Surrogate-model predictions

Sr(111)/MoSi2(101)
functional: ML-predicted r²SCAN+rVV10
remark: this method has passed no lab check, and failed one on pairs that react
work of interfacial separation per unit area: 2.12 J m⁻²

Pnnm InS(100) covered by Pm-3m SrTl(100)
functional: ML-predicted r²SCAN+rVV10
remark: this method failed a lab check: work of separation
interface separation energy: 2.2 J m⁻²

Fd-3m NdPt2(110) covered by Fm-3m Rh(100)
functional: ML-predicted r²SCAN+rVV10
interface separation energy: 3.92 J m⁻²

Fm-3m Co2FeAl(110) covered by Pbam Ru5Si3(110)
functional: ML-predicted r²SCAN+rVV10
interface separation energy: 4.57 J m⁻²

P6/mmm NbAu2(10-11) covered by Pm-3m ScPt(110)
functional: ML-predicted r²SCAN+rVV10
interface separation energy: 3.08 J m⁻²

P63/mmc NiAs(10-10) on P-3m1 TiSe2(0001)
functional: ML-predicted r²SCAN+rVV10
interface separation energy: 0.36 J m⁻²

P6/mmm ThNi2(10-10) covered by Pnma SrNbO3(100)
functional: ML-predicted r²SCAN+rVV10
interface separation energy: 2.62 J m⁻²

Pnma Sr2Ge(100) covered by C2/c LiTa3O8(010)
functional: ML-predicted r²SCAN+rVV10
interface separation energy: 1.46 J m⁻²